Surrogate-model predictions

Q: What does surrogate r²SCAN+rVV10 give for LaCuO₃(011̄2)/CuBSe₂(101) (remark: this method failed a lab check: work of separation)?
A: The work of separation is 1.42 J/m².

Task: estimate the surrogate r²SCAN+rVV10 result for B₁₃C₂(011̄2)/Au(111).
Answer: work of separation 2.78 J/m²

Task: estimate the surrogate r²SCAN+rVV10 result for Fm-3m HoS(100) on Pnnm CuSe2(001).
Answer: work of separation 1.37 J/m²

Task: estimate the surrogate r²SCAN+rVV10 result for ZrTe₃(001)/SrBi₂Ta₂O₉(100) (remark: this method failed a lab check: work of separation).
Answer: work of separation 0.3 J/m²

Q: What does surrogate r²SCAN+rVV10 give for CaTi₂O₄(001)/Au(111)?
A: The work of separation is 2.07 J/m².

Q: What does surrogate r²SCAN+rVV10 give for RbCl(100)/CsF(100)?
A: The work of separation is 0.2 J/m².

Task: estimate the surrogate r²SCAN+rVV10 result for AlB₂(101̄2)/PrMg(100).
Answer: work of separation 3.17 J/m²

Task: estimate the surrogate r²SCAN+rVV10 result for LuIr₂(110)/TiB₂(0001).
Answer: work of separation 5.87 J/m²